# A fitted model's guesses for materials that may not exist

Crystal; Space group; Theory; Result
YTi2BN; P4/mmm; ML-DFT (r2SCAN); solar energy absorption of an opaque layer 51.6 %
Al2SiSe; I-42d; ML-hybrid DFT (HSE06); estimated energy gap including spin-orbit interaction 1.74 eV